These calculated values have been blurred a little, so none is exact

At the approximate HSE06 level, a Ta_Hf substitution in monoclinic HfO2 shows a 0/-1 level relative to the VBM of 5.47 eV.
According to approximate HSE06, arsenic replacing a nitrogen atom next to substitutional beryllium on the gallium sublattice in wurtzite GaN (P63mc) (remark: As_N–Be_Ga can rearrange into a lower defect) has a binding energy (positive if they attract) (between neutral defects) of 1.92 eV.
At the approximate HSE06 level, the -3 state of Ga_Sc bound to a nearest-neighbour Sc vacancy in bixbyite Sc2O3 shows a diffusion barrier (in all three dimensions) of 1.89 eV.
At the approximate HSE06 level, the Ga-on-Hf substitution in the first coordination shell of the Sc-on-Hf substitution in Hf0.5Zr0.5O2 in hafnia's polar orthorhombic form, with Hf and Zr in alternate (001) planes (remark: the host may rearrange around Ga_Hf–Sc_Hf(0)) shows a 0/-2 thermodynamic level (from VBM) of 1.15 eV.